Hf$_{2}$PS$_{2}$ (space group R$\bar{3}$m) | ML-GGA-PBEsol | room-temperature resistivity: 55 μΩ cm
H$_{32}$C$_{14}$N$_{3}$O$_{3}$ (space group P$\bar{1}$) | ML-HSE | predicted E$_{gap}$: 5.3 eV
Ta$_{0.5}$Si$_{0.21}$In$_{0.19}$Ge$_{0.1}$ metallic glass | ML-r²SCAN (remark: a learned potential made the glass) | static dielectric constant ε$_{0}$: 19
a-Y$_{0.33}$Al$_{0.31}$La$_{0.19}$Ge$_{0.17}$O$_{1.58}$ | ML-r2SCAN+rVV10 (remark: a learned potential made the glass) | Young's modulus E: 102 GPa
SrP$_{8}$N$_{14}$ (space group Cmcm) | ML-B3LYP | ε$_{∞}$: 3.8
La$_{4}$Ni$_{3}$Ti (space group Pmm2) | ML-r²SCAN | bulk elastic modulus: 49 GPa
tetragonal HgCdTe$_{2}$ (100) [zincblende (110)]/bixbyite Gd$_{2}$O$_{3}$ (110) heterostructure | ML-r2SCAN+rVV10 with HSE06 band edges (remark: 4f levels left out) | VBM of HgCdTe$_{2}$ relative to Gd$_{2}$O$_{3}$: 1.9 eV
amorphous As26Ge16Te58 | ML-r2SCAN+rVV10 (remark: a learned potential made the glass) | density: 5.3 g/cm³
CdB (space group P42/mnm) | ML-r2SCAN+rVV10 | predicted E$_{gap}$: 0.0 eV
F-43m AlAs(110) on P42/mnm RuO2(100) | ML-r2SCAN+rVV10 (remark: this method failed a lab check) | ideal work of separation: 2.1 J m⁻²
Ba$_{3}$Al$_{12}$Se$_{20}$ (space group Pmn2$_{1}$) | ML-r²SCAN | conduction-band effective mass: 0.9 m_e
LaNiSi (space group P6$_{3}$/mmc) | ML-r²SCAN | ħω_p: 4.2 eV
GaAs$_{1-x}$Sb$_{x}$ (x = 0.375)/AlAs$_{1-x}$Sb$_{x}$ (x = 0.875), strained to InP (110) | ML-HSE06 + spin-orbit coupling (remark: this method failed a lab check) | CBM of AlAs$_{0.125}$Sb$_{0.875}$ relative to GaAs$_{0.625}$Sb$_{0.375}$: 0.4 eV
KSr$_{8}$ (space group I4/mmm) | ML-r²SCAN | bulk elastic modulus: 11 GPa
Zn$_{4}$V$_{2}$O$_{9}$ (space group P2$_{1}$), interstitial H (H$_\text{i}$) | ML-DD-RSH-CAM (remark: further charges may be stable) | (+/0) level relative to the valence band maximum: 2.9 eV
Sc$_{2}$MgPt$_{4}$W (space group R$\bar{3}$m) | ML-r²SCAN | predicted E$_{gap}$: 0.0 eV
BiOBr monolayer on an IrTe$_{2}$ electrode | ML-r2SCAN+rVV10 with HSE06 band edges (remark: this method failed a lab check) | n-type SBH: 0.2 eV
CsPbSbS3 (space group P21/c) | ML-r²SCAN | hole eff. mass: 1.5 m_e
cubic Ge (100) covered by cubic RbF (100), fit 3 | ML-r2SCAN+rVV10 (remark: this method failed a lab check) | ideal work of separation: 0.3 J m⁻²
Ti2GeN (space group P63/mmc), (20-21) surface | ML-r²SCAN | γ$_{surf}$: 1.6 J m⁻²
InW/a-Al$_{2}$O$_{3}$ gate stack | ML-r²SCAN (remark: a learned potential made the glass) | unrelaxed W$_{ad}$: 0.5 J m⁻²
KTP-type KGa(PO$_{4}$)F, K-on-F antisite (K$_\text{F}$) | ML-r2SCAN with HSE06 band edges (remark: further charges may be stable) | (0/-) level relative to the valence band maximum: 5.2 eV
Zr$_{3}$MgCr$_{8}$ (space group R3m) | ML-r²SCAN | formation enthalpy: 0.2 eV per atom
As$_{2}$O$_{2}$Br$_{6}$ (space group P2$_{1}$/c) | ML-r2SCAN+rVV10 | conduction-band effective mass: 1.3 m_e
CsAgB2Cl8 (space group P-3) | ML-r2SCAN+rVV10 | conduction-band effective mass: 0.7 m_e
YSc (space group P6$_{3}$mc) | ML-r²SCAN | bulk elastic modulus: 46 GPa
Ag2CdGeSe4 (space group I-42m) | ML-r2SCAN+rVV10 | hole eff. mass: 0.7 m_e
amorphous In65Ga19Bi16 oxide | ML-r2SCAN+rVV10 (remark: a learned potential made the glass) | Young's modulus E: 92 GPa
orthorhombic PbCl$_{2}$ (001)/rhombohedral TlBiS$_{2}$ (10$\bar{1}$1) heterostructure | ML-r2SCAN+rVV10 with HSE06 band edges | VBM of PbCl$_{2}$ relative to TlBiS$_{2}$: -2.4 eV
La$_{4}$MnPb$_{7}$Br$_{8}$F$_{20}$ (space group Fd$\bar{3}$m) | ML-r²SCAN | bulk elastic modulus: 52 GPa
CaGd$_{4}$Bi$_{4}$O$_{13}$ (space group Fmmm) | ML-r²SCAN | hole eff. mass: 1.3 m_e
trirutile-type Bi$_{2}$MgO$_{6}$ (100) covered by monoclinic Ta$_{2}$O$_{5}$ (110), fit 2 | ML-r2SCAN+rVV10 (remark: this method failed a lab check) | ideal work of separation: 1.2 J m⁻²